largely disordered ScTa on amorphous Al2O3 with 7 O/nm² between them | ML-r2SCAN meta-GGA (remark: a learned potential made the glass; this method failed a lab check) | metal gate effective work function 3.24 eV
AuGa on Si(110) | ML-r2SCAN meta-GGA | interface energy E_int 0.73 J/m²
crystalline NiSc on amorphous HfO2 with 4.5 O/nm² between them | ML-r2SCAN meta-GGA (remark: a learned potential made the glass) | work of separation W_sep without relaxation 3.90 J/m²
In2V2O7 (space group P-1) | ML-r2SCAN+U and PBEsol+U | optical permittivity ε_opt 6.69
Rb2Ba2SbAs (space group P-6m2) | ML-r2SCAN meta-GGA | bulk modulus K 21.3 GPa
In0.4375Al0.375Ga0.1875P–AlxGa1−xAs (x = 0.6875) heterointerface, pseudomorphic on GaAs(001) | ML-HSE06+SOC (remark: this method failed a lab check) | valence band offset E_v(first layer) − E_v(second layer) -0.32 eV
Mn3Pd/HfO2, with 7 O/nm² at the interface | ML-r2SCAN meta-GGA (remark: a learned potential made the glass; this method failed a lab check) | metal gate effective work function 5.00 eV
P63/mmc Ti(0001) on C2/c V2Se9(110) | ML-r2SCAN+rVV10 with HSE06 band edges (remark: this method failed a lab check) | n-type SBH 0.67 eV
(130) Ni12Ge3Mo4O28 surface (space group Cmcm) | ML-r2SCAN+U+rVV10 | ionization potential 5.39 eV
TlLaSn3Se5 (space group R3m) | ML-r2SCAN meta-GGA | bulk modulus K 37.1 GPa
(001) YSb3Se6 surface (space group P21/m) | ML-r2SCAN meta-GGA | surface energy γ 0.12 J/m²
NiSiRh6 (space group P4/mmm), neutral Ni monovacancy, Ni-rich | ML-r2SCAN meta-GGA | defect formation enthalpy ΔH_f 1.32 eV
Zn(0001) on Sn-ended CaSnO3(010) (orthorhombic perovskite structure) | ML-r2SCAN+rVV10 with HSE06 band edges | n-type SBH 1.14 eV
ScRuP (space group P-6m2), Ru_Sc–Sc_Ru double antisite, charge: 0 | ML-r2SCAN meta-GGA | close anti-site pair energy 3.50 eV
(201) LiFeV2O7 surface (space group Cc) | ML-r2SCAN+U | ionization potential 7.53 eV
amorphous Ge42Al33Sr17Y8 oxide | ML-HSE06 hybrid DFT (remark: a learned potential made the glass) | estimated band gap (tail states included) 4.89 eV
Cs6MoP4 (space group P63mc) | ML-r2SCAN+rVV10 | estimated E_g 0.66 eV
Ru3Cr/Al2O3 | ML-r2SCAN meta-GGA (remark: a learned potential made the glass; this method failed a lab check) | metal gate effective work function 4.42 eV
CeNiPuO6 (space group P-31c) | ML-r2SCAN+U and HSE06 | optical permittivity ε_opt 5.64
WB2Te4 (space group R-3m), temperature: 300 | ML-r2SCAN+rVV10 | r2SCAN-BTE orientationally averaged lattice thermal conductivity at 300 K in the isotopically pure limit 41 W/m·K
SiMn2Bi2 (space group P21/m) | ML-r2SCAN meta-GGA (remark: without LO-TO splitting) | highest optical phonon frequency at Γ 353 cm⁻¹
BaZr4(AsO4)6 (space group R-3) | ML-HSE06 hybrid DFT | optical permittivity ε_opt 2.92
(001) Y6Co5 surface (space group Immm) | ML-r2SCAN meta-GGA | work function φ 2.89 eV
Ca3Al3SbSi2O14 (space group P321), Li in an interstitial position | an ML model of the study of a defect (r2SCAN, against HSE06's band edges, with one trapped carrier's self-interaction removed) (remark: further charges may be stable) | defect formation energy E_f (E_F at midgap, most favorable chemical potentials) 0.79 eV